Values estimated by a neural network for possibly hypothetical materials (not calculations).

When tetragonal SnTi2P4S12 (space group #122) (at 300 K) is calculated with ML-r2SCAN, the lattice thermal conductivity without isotope scattering is 0.80 W/(m K).

When monoclinic CrTlP2S7 (space group #5) (at 300 K) is calculated with ML-r2SCAN, the lattice thermal conductivity without isotope scattering is 0.65 W/(m K).

We ran ML-r2SCAN on orthorhombic calcium lanthanum yttrium selenide (Ca2La3YSe8) (space group #62) and found that its κ_L (avg., isotopically pure, 300 K, r2SCAN-BTE) is 1.29 W/(m K).

We ran ML-r2SCAN+rVV10 on tetragonal silver indium gallium sulfide (Ag2InGaS4) (space group #82) (temperature: 300) and found that its κ_L (avg., isotopically pure, 300 K, r2SCAN-BTE) is 0.71 W/(m K).